Predictions of a model fitted to DFT for real and hypothetical materials (not first-principles results).

According to ML-r2SCAN, Al$_{2}$CdS$_{4}$ (space group #227) has a static dielectric constant ε$_{0}$ of 10.8.

At the ML-r2SCAN level, AgYLa$_{2}$S$_{5}$ (space group #36) shows an electronic contribution to the dielectric constant from r2SCAN of 7.39.